Neural-network predictions (not first-principles results)

1L SnS contacted by HfN(100)
functional: ML-r²SCAN+rVV10 with HSE06 band edges
remark: this method failed a lab check
Schottky barrier height for electrons: 0.52 eV

monolayer Bi2Te3 on Pd(110)
functional: ML-r²SCAN+rVV10 with HSE06 band edges
remark: this method failed a lab check
Schottky barrier height for electrons: -0.34 eV

monolayer ZrSe2 on TiN(100)
functional: ML-r²SCAN+rVV10 with HSE06 band edges
remark: this method failed a lab check
Schottky barrier height for electrons: 0.18 eV

1L GaTe contacted by IrTe2
functional: ML-r²SCAN+rVV10 with HSE06 band edges
remark: this method failed a lab check
Schottky barrier height for electrons: 1.06 eV

1L phosphorene contacted by NiAl(110)
functional: ML-r²SCAN+rVV10 with HSE06 band edges
remark: this method failed a lab check
Schottky barrier height for electrons: 0.46 eV

1L ZrSe3 contacted by 1T-TaSe2
functional: ML-r²SCAN+rVV10 with HSE06 band edges
remark: this method failed a lab check
Schottky barrier height for electrons: 0.52 eV

1L GaSe contacted by PtTe
functional: ML-r²SCAN+rVV10 with HSE06 band edges
remark: this method failed a lab check
Schottky barrier height for electrons: 1.36 eV

monolayer ZrS3 on ZrC(100)
functional: ML-r²SCAN+rVV10 with HSE06 band edges
remark: this method failed a lab check
Schottky barrier height for electrons: 0.02 eV

1L Bi2Se3 contacted by Ag(100)
functional: ML-r²SCAN+rVV10 with HSE06 band edges
remark: this method failed a lab check
Schottky barrier height for electrons: -0.89 eV

1L ZrSe2 contacted by Cd(0001)
functional: ML-r²SCAN+rVV10 with HSE06 band edges
remark: this method failed a lab check
Schottky barrier height for electrons: 0.21 eV

monolayer BiOCl on Rh(110)
functional: ML-r²SCAN+rVV10 with HSE06 band edges
remark: this method failed a lab check
Schottky barrier height for electrons: -0.22 eV

1L GaSe contacted by TiN(100)
functional: ML-r²SCAN+rVV10 with HSE06 band edges
remark: this method failed a lab check
Schottky barrier height for electrons: 0.26 eV

1L antimonene contacted by TaN(100)
functional: ML-r²SCAN+rVV10 with HSE06 band edges
remark: this method failed a lab check
Schottky barrier height for electrons: 0.77 eV

1L α-In2Se3 (tetrahedral In down) contacted by Ag(110)
functional: ML-r²SCAN+rVV10 with HSE06 band edges
remark: this method failed a lab check
Schottky barrier height for electrons: 0.11 eV

monolayer GaTe on Rh(100)
functional: ML-r²SCAN+rVV10 with HSE06 band edges
remark: this method failed a lab check
Schottky barrier height for electrons: 0.90 eV

1L arsenene contacted by Sn(100)
functional: ML-r²SCAN+rVV10 with HSE06 band edges
remark: this method failed a lab check
Schottky barrier height for electrons: 0.70 eV

monolayer MoS2 on PtTe
functional: ML-r²SCAN+rVV10 with HSE06 band edges
remark: this method failed a lab check
Schottky barrier height for electrons: 0.74 eV

1L antimonene contacted by Au(110)
functional: ML-r²SCAN+rVV10 with HSE06 band edges
remark: this method failed a lab check
Schottky barrier height for electrons: 0.73 eV

1L GaTe contacted by Pd(110)
functional: ML-r²SCAN+rVV10 with HSE06 band edges
remark: this method failed a lab check
Schottky barrier height for electrons: 0.98 eV

monolayer Bi2Se3 on NiSi2(110)
functional: ML-r²SCAN+rVV10 with HSE06 band edges
remark: this method failed a lab check
Schottky barrier height for electrons: -0.69 eV

monolayer InSe on Pb(111)
functional: ML-r²SCAN+rVV10 with HSE06 band edges
remark: this method failed a lab check
Schottky barrier height for electrons: 0.09 eV

monolayer GeS on CuZn(110)
functional: ML-r²SCAN+rVV10 with HSE06 band edges
remark: this method failed a lab check
Schottky barrier height for electrons: 1.07 eV

1L ZrS2 contacted by Ta2Se
functional: ML-r²SCAN+rVV10 with HSE06 band edges
remark: this method failed a lab check
Schottky barrier height for electrons: 0.26 eV